| Compound | Space group | Theory | Result |
|---|---|---|---|
| V(100)–1L-PtS₂ interface | - | ML-r2SCAN+rVV10 | unrelaxed work of separation W_sep 6.63 J/m² |
| Ta₄VGa | F4̄3m | ML-r2SCAN meta-GGA | ωp 2.49 eV |
| Ni₂Ge/InGaP₂(110) interface | - | ML-r2SCAN meta-GGA | areal energy density of the interface 0.85 J/m² |
| NaLi₂Mg₆Ga₃Te₁₂ | Pmn2₁ | ML-r2SCAN+rVV10 | conduction-band effective mass 0.41 m_e |